# Properties predicted by machine learning for materials that may not exist (not simulated directly)

We ran ML-r2SCAN with hybrid band edges on the Sc2O3/GaAs insulator-semiconductor interface (remark: a learned potential made the glass; this method failed a lab check) and found that its electron barrier height is 1.9 eV.

When AgCu2S4Ta in #121 is calculated with ML-r2SCAN meta-GGA, the isotopically pure average lattice thermal conductivity at 300 K (r2SCAN, BTE) is 1.2 W m-1 K-1.

We ran ML-r2SCAN meta-GGA on the (101) surface of NpO8RbV2 in #142 (from the bulk band edges) and found that its valence band maximum below the vacuum level is 6.1 eV.

We ran ML-r2SCAN+rVV10 with HSE06 band edges on an AlN(10-10) [P63mc]/PrOBr(001) [P4/nmm] stack (remark: 4f levels left out) and found that its valence band offset ΔE_v (positive if lower in PrOBr) is 1.2 eV.

We ran ML-r2SCAN meta-GGA on the (001) surface of BaGe2O5 in #63 (from the bulk band edges) and found that its valence band maximum below the vacuum level is 4.9 eV.

We ran ML-r2SCAN meta-GGA on the RhGe/ZnTe(110) interface and found that its interface energy per unit area is 1.1 J m⁻².

When Eu2AlTiO6 in Pmmm is calculated with ML-r2SCAN meta-GGA, the intrinsic resistivity at 300 K is 71 μΩ-cm.

When Zn and Si on each other's sites in Zn2SiO4 in P4122 (charge: 0) is calculated with ML-r2SCAN meta-GGA, the antisite pair formation energy (nearby sites) is 1.5 eV.

We ran ML-r2SCAN meta-GGA on NiGe4O9 in P321 and found that its average linear thermal expansion coefficient at 300 K is 5 ×10⁻⁶ K⁻¹.

When Mg2N4ThTi in #150 is calculated with ML-r2SCAN, quasi-harmonic to first order, the α_V/3 at 300 K (r2SCAN) is 9 ×10⁻⁶ K⁻¹.

When the (10-11) surface of N-apatite Dy5NO12Si3 is calculated with ML-r2SCAN meta-GGA, the surface energy γ is 1.4 J m⁻².

We ran ML-r2SCAN meta-GGA on Al6Mg2Rh in #164 and found that its ħω_p is 5.0 eV.

We ran an ML model of the study of a defect (r2SCAN+rVV10, against HSE06's band edges) on interstitial C in MgCd3Te4 in P-43m (remark: further charges may be stable) and found that its formation energy of the defect with the Fermi level at mid-gap, under growth conditions that favour it is 5.2 eV.

We ran ML-r2SCAN+U on Mo2O51SmW12Zr11 in #2 (remark: 4f levels left out) and found that its predicted bandgap energy is 1.5 eV.

We ran ML-HSE06 hybrid DFT on AlBa2LuSe5 in #36 and found that its predicted bandgap energy is 2.5 eV.

We ran ML-r2SCAN+rVV10 with HSE06 band edges on a Ba5Ta4O15(0001) [P-3m1]/Ga2O3(10-11) [R-3c] stack, fit 2 and found that its valence band offset ΔE_v (positive if lower in Ga2O3) is 2.0 eV.